Surrogate-model predictions for possibly hypothetical materials (not first-principles results).

ML-r2SCAN meta-GGA gives CrRh₂ [Cmcm, No. 63] an interband contribution to ε2 at 0.5 eV of 133.